These notes report only estimates from a machine-learned model of what the named methods would give, not calculations or measurements. Some random noise has been added.

Result for a copper vacancy neighboring an arsenic substitutional on oxygen in cuprite (copper(I) oxide), ML-hybrid DFT (HSE06) level, binding energy for neutral defects (energy released on pairing): 0.7 eV.
When the Zr_Mo–Hfᵢ complex in molybdenite (molybdenum disulfide) (P6₃/mmc, hexagonal) is treated with ML-hybrid DFT (HSE06), the binding energy (neutral defects, isolated defects minus complex) is 1.7 eV.
In the ML-DFT (r2SCAN) description of a single In atom replacing Si sitting between the K (bcc) film and the Si(111) surface (remark: an idealized interface), the interfacial dopant segregation energy is -0.6 eV.
We report the ML-DFT (r2SCAN) segregation energy (negative when the best interface site is more stable than a site inside the semiconductor) for one Au atom in an interstitial position at the junction of Co and Si(001) (remark: an idealized interface) as about -2.1 eV.
For the complex formed when one Zr atom in an interstitial position joins a monovacancy with two Al substituted in its first shell in silicon-I, ML-hybrid DFT (HSE06) gives the sequential binding energy (energy with which the preformed neutral cluster holds one further neutral interstitial) as 1.9 eV.
ML-DFT (r2SCAN) puts the relaxed interfacial work of separation for Sc(0001) on In2O3(110) (bixbyite structure) with 1.0e15 atoms/cm² of B where the two meet (remark: not checked against measurements) at about 4.2 J/m².
The ML-DFT (r2SCAN) functional places the segregation energy per dopant atom for S at an interstitial site at an interface site in the Hf5Si3/Ge(001) stack (remark: an idealized interface) at -2.7 eV.
ML-hybrid DFT (HSE06) | the C_O–Pd_Zr center in monoclinic zirconia (P21/c, No. 14) | E_bind (neutral defects, positive if bound) | 3.7 eV
Checked the ML-DFT (r2SCAN) solute segregation energy (energy with the dopant at its preferred interface site less that with it in the semiconductor) for one Sn atom in place of a host Ge atom placed at the Zr0.8Sc0.2O1.9-on-Ge(001) interface (remark: an idealized interface; a learned potential made the glass) and got about -0.48 eV.
With ML-r²SCAN+rVV10, the relaxed work of separation (impurity left on the energetically preferred surface) for HfC(001) (rock salt type) covered first with 8.0 atoms/nm² of B and then with Fe(110) (remark: this method has passed no lab check, and failed one on pairs that react) is 3.1 J/m².
The pairing energy (neutral defects, > 0 is attractive) for Ba on Si's site next to interstitial Ag in zinc-blende SiGe (F-43m, an ordered alloy), according to ML-hybrid DFT (HSE06), is 3.0 eV.
System: the As_Hf-Cu_Zr associate in HZO (Pc, an ordered alloy); functional: ML-hybrid DFT (HSE06); binding energy (positive if they attract) (between neutral defects): about 3.9 eV.
Within the ML-hybrid DFT (HSE06) approximation, the total binding energy for the vacancy-centred BZn2V cluster in diamond-cubic germanium (Fd-3m) (remark: all defects neutral) takes the value 1.68 eV.
The relaxed work of adhesion obtained with ML-r²SCAN+rVV10 for the Al(001)/TiSi2(111) (C54 structure) stack with 9.6e14 atoms/cm² of C between the layers (remark: this method has passed no lab check, and failed one on pairs that react) is 1.4 J/m².
For a system consisting of the Ag(111)-on-InTaO4(010) (wolframite type) interface carrying 6.0e14 O atoms per square centimetre (remark: this method failed a lab check: a work of adhesion's change between two substrates), the ML-r²SCAN+rVV10 relaxed work of separation (impurity left on the energetically preferred surface) is about 1.1 J/m².
The predicted energy of segregation (dopant at the optimal interface site minus dopant in the semiconductor) for Sn at a site normally held by Ge sitting between the Zn (hcp) film and the Ge(001) surface (remark: an idealized interface), using ML-DFT (r2SCAN), is -0.6 eV.
Evaluating the relaxed work of separation (cost per unit area of detaching the film, with the impurity on the more favourable face) for the Ir(001)/Al2O3(0001) (corundum structure) interface after the addition of 0.93 ML of C (remark: this method failed a lab check: a work of adhesion's change between two substrates) with ML-r²SCAN+rVV10 gives 1.2 J/m².
For a single Pt interstitial at the Si(110) face beneath a layer of ScCo (relaxed from COD 1523971) (remark: an idealized interface), the ML-DFT (r2SCAN) segregation energy (minimum dopant energy over interface sites minus its energy within the semiconductor) is -3.17 eV.
